Rough figures, taken from calculations and perturbed at random.

Approximate r2SCAN with HSE06 band edges puts the Schottky barrier height for electrons for Ta3Au on a c-BN (110) substrate (remark: this method failed its lab check) at 3.02 eV.
Based on approximate r2SCAN with HSE06 band edges, the Schottky barrier height for electrons for Zr3Cu4Si2 on GaAs(001) (remark: this method failed its lab check) is estimated at 0.6 eV.
The approximate r2SCAN with HSE06 band edges number for the Schottky barrier height for electrons of La3In on a BAs (110) substrate (remark: this method failed its lab check) is about 1.68 eV.
The approximate r2SCAN with HSE06 band edges result for the Schottky barrier height for electrons of Lu3Si5 on a ZnO (000-1) substrate (remark: this method failed its lab check) is about -0.7 eV.
